Machine-learning estimates, not calculations

Fm-3m RbH(100) on P63/mmc InSe(0001) by ML-predicted r²SCAN+rVV10 → interfacial work of separation 0.2 J/m2